# Approximate values from a learned model for known or invented materials

- Sr2CeThP4 in P2/m, monoclinic: ML-r2SCAN+rVV10 mean electron mass 15.4 m_e
- PbSc2Te4 in Pnma: ML-r2SCAN+rVV10 estimated band gap 0.88 eV
- Ba3MgBe2Zn6Se12 in P-6: ML-DFT-r2SCAN bulk modulus 51.5 GPa
- K3Ba4Sr2Li3O9 in P4_2/mnm, tetragonal: ML-DFT-r2SCAN hole mass 3.7 m_e